These calculated values have been blurred a little, so none is exact.

The approximate HSE06 functional places the metastable transition level above valence band (+1/0) for F substituting for O paired with the H interstitial in zircon-type HfSiO<sub>4</sub> at 2.27 eV.
For F substituting for O in low quartz (SiO<sub>2</sub>), the approximate HSE06 metastable transition level above valence band (+1/0) is about 5.7 eV.
The approximate HSE06 number for the metastable transition level above valence band (0/-1) of Mg substituting for Ti paired with a Sr monovacancy in tetragonal TiSrO<sub>3</sub> (I4/mcm, tetragonal) (remark: sensitive to the host's soft mode; the perfect host can distort, which the reference lacks; the host may rearrange around Mg_Ti–v_Sr(0)) is about 1.26 eV.
For the metastable transition level above valence band (+1/0) for Nb substituting for Hf paired with an O interstitial in monoclinic HfO<sub>2</sub> (remark: Nb_Hf–O_i(+1) is lower with its parts further apart), the approximate HSE06 value is about 2.07 eV.
Going by approximate r2SCAN, the metastable transition level above valence band (+2/+1) for Ga substituting for Cd paired with a Te monovacancy in zinc-blende CdTe (F-43m, cubic) should be 0.22 eV.
In approximate r2SCAN, the metastable transition level above valence band (-1/-2) associated with Ge substituting for Y paired with N substituting for O in cubic Y<sub>2</sub>O<sub>3</sub> (Ia-3, cubic) is about 2.78 eV.
The metastable transition level above valence band (0/-1) for C substituting for O paired with Cl substituting for O in m-ZrO<sub>2</sub> (remark: a level of C_O–Cl_O may be missing), according to approximate HSE06, is 2.33 eV.
This section concerns In substituting for Hf paired with the H interstitial in monoclinic HfO<sub>2</sub>, whose metastable transition level above valence band (-1/-2) in approximate r2SCAN is about 2.7 eV.
Property: metastable transition level above valence band (-2/-3); system: Ge substituting for Si paired with Ti substituting for Si in beta-Si<sub>3</sub>N<sub>4</sub> (remark: Ge_Si–Ti_Si(-3) has rearranged away from the named sites; some electrons of Ge_Si–Ti_Si(-3) may be the host's own); approximate r2SCAN value: 3.9 eV.
Estimated metastable transition level above valence band (-5/-6) for N on O's site next to Si on Hf's site in HfO2 (Pca21) (remark: N_O–Si_Hf(-6) may not be converged; some electrons of N_O–Si_Hf(-6) may be the host's own) (approximate HSE06): about 5.13 eV.
What does approximate r2SCAN give for the metastable transition level above valence band (+6/+5) of C on O's site next to Sn on Hf's site in monoclinic HfO2 (P21/c) (remark: the host may rearrange around C_O–Sn_Hf(+6); C_O–Sn_Hf(+6) may not be converged)? about 0.73 eV.
For the metastable transition level above valence band (+2/+1) for C substituting for O paired with Sn substituting for Hf in m-HfO<sub>2</sub>, the approximate HSE06 value is about 3.07 eV.
According to approximate HSE06, the metastable transition level above valence band (0/-1) for F substituting for O paired with a Sn monovacancy in rutile SnO<sub>2</sub> (P4<sub>2</sub>/mnm, tetragonal) (remark: the host may rearrange around F_O–v_Sn(0); F_O–v_Sn can rearrange into a lower defect) equals about 2.10 eV.
Within approximate HSE06, the metastable transition level above valence band (+1/0) for Cl on O's site next to Cl on O's site in α-Al2O3 (R-3c) comes to 6.82 eV.
Here the metastable transition level above valence band (-1/-2) for In substituting for Sn paired with a Sn monovacancy in romarchite (SnO) is given by approximate HSE06 as about 0.09 eV.
